monoclinic PbSeO4 (P21/c, no. 14) / ML-r2SCAN / r2SCAN-BTE orientationally averaged lattice thermal conductivity at 300 K in the isotopically pure limit: 0.84 W/(m K)
orthorhombic CsAlGeO4 (Pna21, no. 33), at 300 kelvin / ML-r2SCAN / isotopically pure lattice thermal conductivity: 1.51 W/(m K)
FeSe2 (Pa-3), temperature: 300 / ML-r2SCAN / r2SCAN-BTE orientationally averaged lattice thermal conductivity at 300 K in the isotopically pure limit: 23.9 W/(m K)
Sr2Sc2Te5 (Pnma), at 300 K / ML-r2SCAN / isotopically pure lattice thermal conductivity: 0.97 W/(m K)
triclinic Sc4Te3C3O21 (P1, no. 1) / ML-r2SCAN / r2SCAN-BTE orientationally averaged lattice thermal conductivity at 300 K in the isotopically pure limit: 2.26 W/(m K)
monoclinic Mg6Ta3GaN10 (Pm, no. 6), temperature: 300 / ML-r2SCAN / r2SCAN-BTE orientationally averaged lattice thermal conductivity at 300 K in the isotopically pure limit: 24.0 W/(m K)
tetragonal Be2TeSiAs4 (I-4, no. 82) / ML-r2SCAN / r2SCAN-BTE orientationally averaged lattice thermal conductivity at 300 K in the isotopically pure limit: 36 W/(m K)
rhombohedral Cu2RhO2F (R-3m, no. 166) / ML-r2SCAN / r2SCAN-BTE orientationally averaged lattice thermal conductivity at 300 K in the isotopically pure limit: 16.9 W/(m K)
cubic HfZrTeAu2Cl14 (Pn-3, no. 201), at 300 kelvin / ML-r²SCAN+rVV10 / isotopically pure lattice thermal conductivity: 0.38 W/(m K)
orthorhombic Ho6Zn3In2Se12S3 (Pnma, no. 62), at 300 kelvin / ML-r2SCAN / isotopically pure lattice thermal conductivity: 1.23 W/(m K)
tetragonal ordered Cd0.75Zn0.25Te (I-42m, no. 121), at 300 kelvin / ML-r²SCAN+rVV10 / isotopically pure lattice thermal conductivity: 4.3 W/(m K)
monoclinic RbLiBaF4 (C2, no. 5) / ML-r2SCAN / r2SCAN-BTE orientationally averaged lattice thermal conductivity at 300 K in the isotopically pure limit: 1.10 W/(m K)